Approximate values from a learned model for materials that may not exist (not simulated directly).

Task: estimate the ML-r2SCAN meta-GGA result for Cr3NiAs2Ir4Ru2 (R-3m).
Answer: plasma frequency 3.0 eV

Q: What does ML-r2SCAN+U give for P6Ta2O9 (#162)?
A: The shear modulus is 26 GPa.

Task: estimate the ML-HSE06 hybrid DFT result for silicon substituting for aluminum (Si(Al)) in Na3AlP2 (#2) (remark: further charges may be stable).
Answer: transition level above valence band (+1/0) 1.7 eV

Q: What does ML-r2SCANh give for CrTe8Se7O32 (#1) (remark: without LO-TO splitting)?
A: The top optical phonon is 902 cm⁻¹.

Q: What does ML-r2SCAN+rVV10 give for the FeBr3 homobilayer (remark: this method failed a lab check)?
A: The work of separation is 0.20 J/m².

Task: estimate the ML-r2SCAN on a learned potential's paths result for magnesium diffusion via vacancies in SrMg9Co3 (#12) (path: the easiest).
Answer: migration barrier 0.4 eV

Task: estimate the ML-r2SCAN with HSE06 band edges result for Mg2Cu/O-terminated diamond(100) (remark: this method failed a lab check).
Answer: electron barrier 4.0 eV

Task: estimate the ML-r2SCAN+rVV10, quasi-harmonic to first order result for nickel ditelluride (#12).
Answer: mean linear thermal expansion at 300 K by r2SCAN 14 10⁻⁶/K

Q: What does ML-HSE06+SOC give for the Ge–AlxGa1−xAs (x = 0.0625) heterointerface on Ge(001) (remark: this method failed a lab check)?
A: The electron barrier from the first layer into the second is 0.0 eV.

Task: estimate the ML-r2SCAN+U result for a single Mg ↔ W site swap in cubic strontium magnesium tungstate (charge: 0).
Answer: energy to exchange two nearby atoms 3.8 eV

Q: What does ML-r2SCAN meta-GGA give for DyAl3Si2RuS (C2)?
A: The shear modulus is 63 GPa.

Task: estimate the ML-r2SCAN+rVV10 result for the (010) surface of ZnF2 (Ibam).
Answer: ionization potential 8.7 eV

Task: estimate the ML-HSE06 hybrid DFT result for Ac2La4Rh6O21 (#227).
Answer: estimated band gap 0.0 eV

Q: What does ML-r2SCAN+rVV10 give for the SrSb2Se4 homobilayer (remark: this method failed a lab check)?
A: The work of separation is 0.30 J/m².

Q: What does ML-r2SCAN meta-GGA give for Cr3Si-type Ta3Pt (111)?
A: The work function is 4.0 eV.

Q: What does ML-r2SCAN+rVV10 give for glassy Si–Ti–O (23.7 at.% Si, 9.7 at.% Ti and 66.7 at.% O) (remark: a learned potential made the glass)?
A: The density is 2.5 g/cm³.

Q: What does ML-r2SCAN with HSE06's shift give for glassy Si–Y–La–O–N (21.3 at.% Si, 14.2 at.% Y, 3.9 at.% La, 41.8 at.% O and 18.8 at.% N) (remark: a learned potential made the glass; this method failed a lab check)?
A: The estimated Tauc gap is 4.6 eV.

Task: estimate the ML-r2SCAN+rVV10 with HSE06 band edges result for scheelite-type CaWO4(001) covered by TiAl(101).
Answer: electron barrier 1.0 eV

Task: estimate the ML-HSE06 hybrid DFT result for rhodium substituting for hafnium (Rh(Hf)) in Hf3O3N2 (#8) (remark: further charges may be stable).
Answer: transition level above valence band (0/-1) 1.3 eV

Q: What does ML-HSE06 hybrid DFT give for MgWMo2N6 (11-20) (#160) (from the bulk band edges)?
A: The ionization potential is 4.7 eV.

Task: estimate the ML-r2SCANh result for MnZnInSbRhO8 (#134).
Answer: electronic permittivity 5.2

Task: estimate the ML-r2SCAN meta-GGA result for glassy Si–Sr–O–N (33.1 at.% Si, 1.4 at.% Sr, 61.6 at.% O and 3.9 at.% N) (remark: a learned potential made the glass).
Answer: formation energy -2.8 eV/atom

Q: What does ML-r2SCAN meta-GGA give for calcium zinc oxysulfide (#186)?
A: The hole mass is 1.1 m_e.

Task: estimate the ML-HSE06 hybrid DFT result for O on N's site in Sr2VN3 (C2/c) (remark: further charges may be stable).
Answer: transition level above valence band (+1/0) 2.2 eV